Surrogate-model predictions

formula & symmetry & case & theory & remark & result \\
\hline
4H-SiC & P63mc & Cl on C's site next to Zr on C's site & ML-estimated HSE06 & shallow levels aren't counted & transition level (4+/3+) above E$_{v}$ 0.24 eV \\
monoclinic ZrO2 & P21/c & S on O's site next to Si on Zr's site & estimated HSE06 & shallow levels aren't counted & transition level (4+/2+) above E$_{v}$ 1.81 eV \\
CuAu-I ordered InGaAs2 & P-4m2 & Na on Ga's site next to Zn on Ga's site, an ordered alloy & ML-predicted HSE06 & shallow levels aren't counted & double acceptor level (−/2−) below E$_{c}$ 0.27 eV \\
wurtzite AlN & - & silicon–carbon complex ($\mathrm{Si_{Al}}$–$\mathrm{C_{i}}$) & ML-HSE06 & - & E$_{bind}$ for $\mathrm{Si_{Al}}^{•}$ + $\mathrm{C_{i}}$′ → ($\mathrm{Si_{Al}}$–$\mathrm{C_{i}}$)$^{×}$ (energy cost of separating the pair) 1.25 eV \\
rhombohedral LaAlO$_{3}$ & - & lithium–magnesium complex (LiLa–MgAl) & surrogate HSE06 & shallow levels aren't counted & triple acceptor level (2−/3−) above E$_{v}$ 1.04 eV \\
cubic diamond (C) & - & hydrogen–nickel complex ($\mathrm{H_{i}}$–$\mathrm{Ni_{i}}$) & ML-predicted HSE06 & shallow levels aren't counted & donor level (+/0) below E$_{c}$ 3.27 eV \\
wurtzite GaN & P6$_{3}$mc & yttrium–gallium complex ($\mathrm{Y_{Ga}}$–$\mathrm{Ga_{i}}$) & ML-estimated HSE06 & - & E$_{bind}$ for $\mathrm{Y_{Ga}}^{×}$ + $\mathrm{Ga_{i}}^{•}$ + 2 e⁻ → ($\mathrm{Y_{Ga}}$–$\mathrm{Ga_{i}}$)′ (energy cost of separating the pair) 0.54 eV \\
ZrSiO4 & I41/amd & Ge on Si's site next to Sn on Si's site & surrogate HSE06 & shallow levels aren't counted & transition level (0/2−) above E$_{v}$ 5.7 eV \\
monoclinic HfO$_{2}$ & - & cadmium diffusing interstitially, q=0 & ML-estimated r²SCAN & - & migration barrier 2.22 eV \\
beta-Ga$_{2}$O$_{3}$ & - & sulfur–cobalt complex ($\mathrm{S_{O}}$–$\mathrm{Co_{i}}$) & estimated HSE06 & - & E$_{bind}$ for neutral defects (energy cost of separating the pair) -0.05 eV \\
2H-WSe2 & P63/mmc & La on W's site next to Mo on W's site & ML-HSE06 & - & E$_{bind}$ for $\mathrm{La_{W}}$′ + $\mathrm{Mo_{W}}^{×}$ → ($\mathrm{La_{W}}$–$\mathrm{Mo_{W}}$)′ (energy cost of separating the pair) -0.07 eV \\
diamond cubic Si & Fd$\bar{3}$m & substitutional tin paired with interstitial vanadium & ML-HSE06 & shallow levels aren't counted & donor level (+/0) above E$_{v}$ 1.02 eV \\
α-quartz SiO$_{2}$ & - & diffusion of oxygen-site nitrogen via oxygen vacancies, q=0 & ML-HSE06 & - & migration barrier 4.67 eV \\
fcc Ag & - & helium diffusing interstitially & ML-predicted r²SCAN & - & migration barrier 0.12 eV \\
bixbyite In$_{2}$O$_{3}$ & - & carbon diffusing interstitially, q=+2 & ML-predicted r²SCAN & - & migration barrier 1.59 eV \\
periclase (MgO) & - & cadmium–nitrogen complex (CdMg–NO) & ML-estimated HSE06 & - & E$_{bind}$ for $\mathrm{Cd_{Mg}}^{×}$ + $\mathrm{N_{O}}^{•}$ → ($\mathrm{Cd_{Mg}}$–$\mathrm{N_{O}}$)$^{•}$ (energy cost of separating the pair) 0.44 eV \\
cubic Y$_{2}$O$_{3}$ & Ia$\bar{3}$ & carbon–copper complex ($\mathrm{C_{O}}$–$\mathrm{Cu_{i}}$) & surrogate HSE06 & shallow levels aren't counted & triple donor level (3+/2+) above E$_{v}$ 2.63 eV \\
zinc-blende GaAs & F-43m & Mg on Ga's site next to interstitial Cr & surrogate HSE06 & shallow levels aren't counted & donor level (+/0) below E$_{c}$ 0.87 eV \\
CaF$_{2}$ & Fm$\bar{3}$m & arsenic–yttrium complex (AsF–YCa) & estimated HSE06 & - & E$_{bind}$ for E$_{F}$ at midgap (energy cost of separating the pair) 0.89 eV \\
Si$_{2}$N$_{2}$O & Cmc2$_{1}$ & nitrogen–nitrogen complex (NO–NSi) & surrogate HSE06 & - & E$_{bind}$ for $\mathrm{N_{O}}^{×}$ + $\mathrm{N_{Si}}^{•}$ → ($\mathrm{N_{O}}$–$\mathrm{N_{Si}}$)$^{•}$ (energy cost of separating the pair) 2.02 eV \\
zinc-blende BAs & - & diffusion of boron-site calcium via boron vacancies, q=+2 & ML-predicted HSE06 & - & migration barrier 3.63 eV \\
ZnTe & F$\bar{4}$3m & lutetium–yttrium complex (LuZn–YZn) & ML-estimated HSE06 & shallow levels aren't counted & transition level (2+/0) above E$_{v}$ 1.82 eV \\
InGaZnO4 & P2/m & B on In's site next to Mg on Ga's site, an ordered alloy & estimated HSE06 & - & E$_{bind}$ for $\mathrm{B_{In}}^{×}$ + $\mathrm{Mg_{Ga}}$′ → ($\mathrm{B_{In}}$–$\mathrm{Mg_{Ga}}$)′ (energy cost of separating the pair) 0.22 eV \\
hexagonal La2O3 & P-3m1 & Al on La's site next to W on La's site & ML-HSE06 & - & E$_{bind}$ for E$_{F}$ at the CBM (energy cost of separating the pair) 0.12 eV \\
zinc-blende InP & F-43m & K on In's site next to Sn on In's site & ML-predicted HSE06 & - & E$_{bind}$ for E$_{F}$ at the CBM (energy cost of separating the pair) 0.65 eV \\
wurtzite ZnO & P63mc & C on Zn's site next to N on O's site & surrogate HSE06 & shallow levels aren't counted & transition level (4+/+) above E$_{v}$ 0.25 eV \\
Al2O3 & C2/m & Ta migration by the vacancy mechanism, θ-phase, on Al's site, paired with a vacancy of Al, charge -1 & ML-predicted r²SCAN & - & migration barrier 2.86 eV \\
β-Si3N4 & P63/m & O on N's site next to Y on Si's site & estimated HSE06 & - & E$_{bind}$ for neutral defects (energy cost of separating the pair) 5.23 eV \\
zinc-blende CdTe & F$\bar{4}$3m & carbon–vacancy complex (CTe–VCd) & ML-estimated HSE06 & - & E$_{bind}$ for $\mathrm{C_{Te}}$′′ + $\mathrm{v_{Cd}}$′ → ($\mathrm{C_{Te}}$–$\mathrm{v_{Cd}}$)′′′ (energy cost of separating the pair) -0.52 eV \\
C-type Sc$_{2}$O$_{3}$ & - & boron–rhenium complex (BSc–ReSc) & ML-HSE06 & - & E$_{bind}$ for $\mathrm{B_{Sc}}^{×}$ + $\mathrm{Re_{Sc}}^{••}$ → ($\mathrm{B_{Sc}}$–$\mathrm{Re_{Sc}}$)$^{••}$ (energy cost of separating the pair) 0.69 eV \\
rutile TiO$_{2}$ & P4$_{2}$/mnm & gallium–beryllium complex ($\mathrm{Ga_{Ti}}$–$\mathrm{Be_{i}}$) & estimated HSE06 & - & E$_{bind}$ for $\mathrm{Ga_{Ti}}$′ + $\mathrm{Be_{i}}^{•}$ → ($\mathrm{Ga_{Ti}}$–$\mathrm{Be_{i}}$)$^{×}$ (energy cost of separating the pair) 0.23 eV \\
tungstenite (WS$_{2}$) & P6$_{3}$/mmc & nitrogen–titanium complex (NS–TiW) & ML-estimated HSE06 & - & E$_{bind}$ for E$_{F}$ at the VBM (energy cost of separating the pair) 0.26 eV \\